| Compound | Symmetry | Case | Functional | Remark | Result |
|---|---|---|---|---|---|
| tetragonal Ta11V4 | #136 | - | ML-r²SCAN | - | shear modulus 70 GPa |
| rhombohedral Tl5Ni4As8Se6 | #166 | migration of the As vacancy, path: the easiest | ML-r2SCAN+rVV10 on a learned potential's paths | - | Em 0.88 eV |
| orthorhombic Ni2Sr2Ca2H7Cl4F | #49 | - | ML-HSE | - | predicted bandgap energy 3.18 eV |
| orthorhombic Hf9Sc6Ti5Po10 | #51 | - | ML-r²SCAN | without LO-TO splitting | highest-frequency Γ mode without LO–TO splitting 258 1/cm |